Task: estimate the ML-TASK result for B1 Co1 O3 (space group R-3c).
Answer: predicted band gap 1.41 eV

Task: estimate the ML-r2SCAN+rVV10 with HSE06 band edges result for P6_3mc CdS(0001)A with a P2_13 RhSi(110) overlayer (remark: this method failed a lab check).
Answer: electron barrier 0.43 eV

Q: What does ML-r2SCAN+U+rVV10 give for the (10-1) face of Fe4 Mn5 O15 Rb2 Zn3 (space group P2_1/c) (from the bulk band edges)?
A: The ionization potential is 3.87 eV.

Q: What does ML-HSE06 hybrid DFT give for the (131) face of Al1 F3 H1 K1 (space group Cmmm) (from the bulk band edges)?
A: The ionization potential is 8.18 eV.

Q: What does ML-PBEsol+U give for Cu2 In1 O4 Sc1 (space group P-3m1)?
A: The static dielectric constant is 10.2.

Task: estimate the ML-HSE06 hybrid DFT result for Br2 C3 K6 (space group I4/mmm).
Answer: formation energy -0.49 eV/atom

Task: estimate the ML-r2SCAN meta-GGA result for Al14 Ga1 Zn1 (space group Amm2).
Answer: formation energy 0.06 eV/atom

Q: What does ML-r2SCAN meta-GGA give for Ge2 Ru1 Sc2 (space group P4/mbm)?
A: The plasma frequency is 2.90 eV.

Task: estimate the ML-r2SCAN meta-GGA result for Cd4 Pd1 Sr1 (space group Pmma).
Answer: bulk modulus 53 GPa

Task: estimate the ML-r2SCAN+U result for Mg6 O8 Th1 (space group P4/nmm).
Answer: predicted band gap 4.02 eV

Q: What does ML-r2SCAN meta-GGA give for As1 Si1 Sr1 Ti2 (space group I4mm)?
A: The predicted band gap is 0.00 eV.

Q: What does ML-r2SCAN+D4 give for Hf3 La2 (space group P6_3/mmc)?
A: The shear modulus is 31.5 GPa.

Q: What does ML-r2SCAN+rVV10 give for the (001) face of chalcopyrite AgInTe2 (from the bulk band edges)?
A: The ionization potential is 5.06 eV.

Task: estimate the ML-r2SCAN+rVV10 result for Cl2 H1 Tl1 (space group Immm).
Answer: hole mass 0.74 m_e

Task: estimate the ML-r2SCAN+rVV10 result for 1L SnSe/Pt3Sn(111).
Answer: unrelaxed work of separation 1.59 J/m²

Task: estimate the ML-r2SCAN+rVV10 with HSE06 band edges result for Fd-3m Si(111) with a Fm-3m Co2FeGa(110) overlayer (remark: this method failed a lab check).
Answer: electron barrier 0.51 eV

Q: What does ML-r2SCAN meta-GGA give for B4 Sc1 V1 (space group P6/mmm)?
A: The bulk modulus is 240 GPa.

Task: estimate the ML model of a dielectric-dependent hybrid+SOC result for CaZrO3/KNbO3 on BiScO3(001) (remark: this method failed a lab check).
Answer: electron barrier from the first layer into the second -2.76 eV

Task: estimate the ML-r2SCAN with HSE06 band edges result for a carbon-for-oxygen substitution in As2 Ba1 O8 Zn2 (space group P2_1/c) (remark: further charges may be stable).
Answer: transition level above valence band (0/-1) 3.97 eV

Task: estimate the ML-DFT-LDA result for Cr5 N8 Ti2 (space group Cmmm).
Answer: formation energy -1.03 eV/atom

Task: estimate the ML model of the study of adsorption in HSE06 (starting from r2SCAN's structures) result for the (100) face of Mo5 N2 (space group C2/c).
Answer: adsorption energy of Cl by HSE06 -1.81 eV

Q: What does ML-r2SCAN with HSE06 band edges give for a cesium antisite on the aluminum site in Al2 Cs2 H6 O7 (space group Aea2) (remark: further charges may be stable)?
A: The transition level above valence band (0/-1) is 2.80 eV.

Q: What does ML-r2SCAN meta-GGA give for a dilute Ti dopant in fcc Al?
A: The heat of solution from its element is -1.15 eV.

Q: What does ML-r2SCAN+rVV10 give for I4/mmm PbF4(001) grown on Pm-3m FeNi3(110) (remark: this method failed a lab check)?
A: The work of separation is 3.42 J/m².

Task: estimate the ML-r2SCAN with HSE06 band edges result for a native oxygen interstitial in Ba1 O8 P2 Th1 (space group C2/c) (remark: further charges may be stable).
Answer: transition level above valence band (+1/0) 1.47 eV

Task: estimate the ML-r2SCAN+rVV10 result for 1L HfS2/Rh(111).
Answer: unrelaxed work of separation 1.64 J/m²

Task: estimate the ML-HSE06 hybrid DFT result for Cu2 Ge1 O4 Pd1 (space group I-42m).
Answer: predicted band gap 0.19 eV

Q: What does ML-r2SCAN with HSE06 band edges give for interstitial H in CaTiSiO5 (space group C2/c) (in the growth that favours it most) (remark: further charges may be stable)?
A: The formation energy with Fermi level in mid gap is -0.24 eV.

Q: What does ML-r2SCAN meta-GGA give for IrW on amorphous ZrO2 (remark: a learned potential made the glass)?
A: The unrelaxed work of separation is 3.04 J/m².

Task: estimate the ML-r2SCAN meta-GGA result for F10 Ga3 Rb1 (space group Fm-3m).
Answer: bulk modulus 70 GPa

Task: estimate the ML-r2SCAN meta-GGA result for the Si–Zr exchange defect in Si1 Zr1 (space group Pnma) (charge: 0).
Answer: energy to exchange two nearby atoms 5.86 eV

Task: estimate the ML-r2SCAN with HSE06 band edges result for Mg on Al's site in AgCd2AlO4 (space group I-42m) (remark: further charges may be stable).
Answer: transition level above valence band (0/-1) 0.94 eV